The following values are all machine-learning estimates of the named functional's results, rather than calculations or measurements. Some random noise has been added.

The predicted interface segregation energy for an interstitial Pt atom in the interfacial region of Er/Si (100) (remark: an idealized interface), using ML-estimated r2SCAN, is -3.6 eV.
Within ML-estimated r2SCAN+rVV10, the relaxed separation work for an interface holding Cl at a coverage of 1/2 ML between Zn (0001) and corundum-structured Al₂O₃ (0001) (remark: this method failed a lab check: a work of adhesion's change between two substrates) comes to 1.0 J m-2.
What does ML-estimated r2SCAN give for the impurity-modified work of separation of the Cr (110)/Ta-terminated tungsten carbide-structured TaN (0001) stack with 8.7 atoms of H per square nanometre between the layers (remark: not checked against measurements)? about 4.5 J m-2.
The value we adopt for the ML-estimated HSE06 binding energy of the complex for neutral pair from neutral constituents (positive if bound) of Ca on Si's site next to interstitial Cu in zinc-blende SiGe (F-43m, an ordered alloy) is 2.2 eV.
Next is Al on a host lattice site at the junction of LaSn₃ and SiGe (110) (remark: an idealized interface), where ML-estimated r2SCAN puts the segregation energy (final minus initial energy as the dopant leaves the semiconductor interior for the best interface site) at -1.0 eV.
The ML-estimated r2SCAN value of the segregation energy (energy change on moving the dopant from inside the semiconductor to its most stable interface site) for Li at an interstitial site at the interface of SiGe (100) with an overlayer of ErPt₃ (remark: an idealized interface) is about -0.91 eV.
